Cr3Cu in Pm-3n, (100) surface | ML-r2SCAN meta-GGA | E_surf: 2.05 J/m^2
rhombohedral Mg₃TeO₆ in R3̄, no. 148, sulfur at the oxygen position | ML-r2SCAN with HSE06 band edges (remark: further charges may be stable) | (+/0) level relative to the valence band maximum: 1.95 eV
amorphous Al53Si22Ta20Ti5 oxide | ML-r2SCAN meta-GGA (remark: a learned potential made the glass) | formation energy E_f: -3.03 eV/atom
rhombohedral ZnBr₂ in R3̄m, no. 166 | ML-r2SCAN and r2SCAN+rVV10 | high-frequency relative permittivity: 3.90
rhombohedral Na₆Ga₅N₇ in R3m, no. 160 | ML-r2SCAN meta-GGA | shear modulus: 59 GPa
rhombohedral TmLu₂Bi₃Se₆O₃ in R3, no. 146 | ML-r2SCAN meta-GGA | formation enthalpy: -1.80 eV/atom
monoclinic Na₂Si₂O₅ in P2₁, no. 4 | ML-rev-vdW-DF2 | estimated energy gap: 4.39 eV
orthorhombic FeGeS₂ in Pmn2₁, no. 31 | ML-r2SCAN+rVV10 | electron band mass: 1.70 m_0
orthorhombic Ga₂GeO₄ in Ama2, no. 40, (120) facet, from the bulk band edges | ML-r2SCAN meta-GGA | ionization potential: 6.95 eV
beta-W, dilute solid solution of copper | ML-r2SCAN meta-GGA | solution enthalpy referenced to the pure solute element: 1.23 eV
zirconium diselenide monolayer/zirconium carbide (100) | ML-r2SCAN+rVV10 | unrelaxed work of adhesion: 0.80 J/m^2
monoclinic CdNdAl₃O₇ in P2, no. 3 | ML-r2SCAN, quasi-harmonic to first order | αV/3 at 300 K (r2SCAN): 5.5 ppm/°C
tetragonal ordered Mg₀.₅Cd₀.₅Te₀.₂₅Se₀.₇₅ in I4̄2m, no. 121 | ML-G0W0 with spin-orbit coupling | estimated energy gap: 2.64 eV
monoclinic Li₄PbGeO₆ in C2, no. 5 | ML-r2SCAN meta-GGA | estimated energy gap: 2.81 eV
Rb2GaAg3Bi2 in R-3m | ML-r2SCAN+rVV10 | formation enthalpy: -0.17 eV/atom
Zr2GaC in P63/mmc | ML-PBEsol+SOC | electrical resistivity at 300 K: 23.0 μΩ cm
crystalline W3HfC4 on amorphous Al2O3 with 4.5 O/nm² between them | ML-r2SCAN meta-GGA (remark: a learned potential made the glass) | unrelaxed W_sep: 2.29 J/m^2
a-Se₀.₅₈Si₀.₂₈Tl₀.₁₄ | an ML model of a learned potential | mass density ρm: 3.75 g cm⁻³
Mn2GaCrS4 in P-3m1, Mn on Ga's site, in the growth that favours it most | ML-r2SCAN+rVV10 with HSE06 band edges (remark: further charges may be stable) | E_form (EF at midgap): 0.46 eV
face-centered cubic platinum(110) deposited on orthorhombic scandium digermanide (001) | ML-r2SCAN+rVV10 (remark: this method failed a lab check) | work per unit area to separate the interface into two free surfaces: 4.45 J/m^2
a-La₀.₅₂Pb₀.₄₈O₁.₂₆ | ML-r2SCAN+rVV10 (remark: a learned potential made the glass) | material density: 7.12 g cm⁻³
monoclinic CaV₂O₆ in C2/m, no. 12, vanadium self-interstitial, in the growth that favours it most | ML-r2SCAN with HSE06 band edges (remark: further charges may be stable) | E_form (EF at midgap): 1.32 eV
monoclinic Hf₄Ni₃Ir in Pm, no. 6 | ML-r2SCAN meta-GGA | plasma frequency ωp: 3.07 eV
a-Se₀.₆₂Si₀.₃As₀.₀₈ | an ML model of a learned potential | mass density ρm: 3.15 g cm⁻³
monoclinic Zr₂V₂C₃ in C2/m, no. 12 | ML-r2SCAN, from the Fermi surface | average plasma frequency ωp: 3.32 eV
rhombohedral CuHfO₃ in R3̄, no. 148 | ML-r2SCANh | low-frequency dielectric constant: 14.3
tetragonal YbAgF₄ in I4/mcm, no. 140 | ML-r2SCAN meta-GGA (remark: without LO-TO splitting) | ω_max(Γ): 444 cm^-1
tetragonal HfY₂La in P4₂/n, no. 86, (111) facet | ML-DFT (PBEsol) | work function Φ: 3.18 eV
EuHf2CuMoS7 in P1, neutral Cu vacancy, Cu-rich | ML-r2SCAN+rVV10 | E_f: 0.58 eV
orthorhombic ordered Hf₁.₅Zr₁.₅N₂O₃ in Cmcm, no. 63, sulfur at the nitrogen position | ML-r2SCAN with HSE06 band edges (remark: further charges may be stable) | (+/0) level relative to the valence band maximum: 3.47 eV
amorphous Sb19As27W11Se43 | ML-r2SCAN+rVV10 (remark: a learned potential made the glass) | Young's modulus: 24.5 GPa
Zr2Ga2Zn15 in Pmma | ML-r2SCAN meta-GGA | plasma frequency ωp: 3.77 eV